ML estimates for real and hypothetical materials (not simulated directly).

At the ML-DFT-r2SCAN level, a (100)-oriented HfV7Ga7Ni3O33 surface in #4 shows an ionization potential of 7.51 eV.

According to ML-DFT-r2SCAN, a (01-12)-oriented Sn8O13 surface in #148 has an ionization potential of 5.69 eV.

According to ML-DFT-r2SCAN, a (011)-oriented Cu2MnBr4 surface in #44 has an ionization potential of 5.52 eV.

According to ML-DFT-r2SCAN, a (131)-oriented Cs3RbV2O7 surface in #12 has an ionization potential of 5.05 eV.

At the ML-DFT-r2SCAN level, a (111)-oriented Mg(PO3)2·H2O surface in #14 shows an ionization potential of 7.81 eV.

According to ML-r2SCAN+rVV10, the (001) surface of AlHfBO5 in P212121 has an ionization potential of 7.66 eV.

According to ML-r2SCAN+rVV10, the (102) surface of Zn2GeSiP4 in I-42m has an ionization potential of 5.49 eV.

According to ML-DFT-r2SCAN, a (110)-oriented Ca3Lu2Sn3O12 surface in #230 has an ionization potential of 5.26 eV.

At the ML-r2SCAN+rVV10 level, a (010)-oriented SrSi4Ag2Te3S3 surface in #9 shows an ionization potential of 5.15 eV.

At the ML-DFT-r2SCAN level, a (10-11)-oriented Ti2Zn3Ga2Si7N16 surface in #146 shows an ionization potential of 5.51 eV.

At the ML-DFT-r2SCAN level, a (100)-oriented GaAl4Sb5 surface in #119 shows an ionization potential of 5.03 eV.

At the ML-DFT-r2SCAN level, a (001)-oriented Pb4Hf3TiO12 surface in #4 shows an ionization potential of 5.46 eV.

According to ML-r2SCAN+rVV10, the (231) surface of Cs4Ag2SbP in Amm2 has an ionization potential of 2.05 eV.

At the ML-DFT-r2SCAN level, a (010)-oriented Na2MgH4 surface in #62 shows an ionization potential of 5.41 eV.

At the ML-r2SCAN+rVV10 level, a (01-1)-oriented Na4P2Se6 surface in #1 shows an ionization potential of 5.14 eV.

According to ML-r2SCAN+U+rVV10, a (100)-oriented Li4Fe3GaO8 surface in #115 has an ionization potential of 5.28 eV.